Machine-learning estimates, not calculations

Q: What does estimated DFT-HSE06 give for a Si substitutional on Sc adjacent to an In substitutional on Sc in C-type Sc2O3 (remark: shallow levels aren't counted)?
A: The transition level above valence band (-1/-3) is 5.45 eV.

Task: estimate the surrogate DFT-HSE06 result for Ag on Al's site next to S on N's site in wurtzite AlN (P63mc).
Answer: binding energy (positive if they attract) (between neutral defects) 5.29 eV

Q: What does ML-predicted DFT-HSE06 give for Cd on In's site next to Si on P's site in zinc-blende InP (F-43m)?
A: The binding energy (positive if they attract) (Cd_In(-1) + Si_P(-1) → Cd_In–Si_P(-2)) is -0.45 eV.

Q: What does surrogate DFT-HSE06 give for a Si substitutional on Hf adjacent to a C substitutional on Hf in monoclinic HfZrO4 (Pc, no. 7) (chemically ordered alloy) (remark: shallow levels aren't counted)?
A: The transition level above valence band (-4/-5) is 5.32 eV.